Machine-learning estimates for possibly hypothetical materials (not first-principles results)

When bismuth dysprosium selenide (BiDySe3) in #11 is calculated with ML-r2SCAN (remark: 4f levels left out), the estimated band-gap energy is 1.54 eV. We ran ML-r2SCAN on the La-Ag-Sn compound La4AgSn12 in #229 and found that its estimated band-gap energy is 0.00 eV. We ran ML-r2SCAN+U+rVV10 on potassium rubidium manganese bromide (K3Rb3MnBr8) in #166 and found that its estimated band-gap energy is 4.12 eV. We ran ML-r2SCAN on the Zr-Rh-In compound ZrRh2In2 in #164 and found that its estimated band-gap energy is 0.00 eV.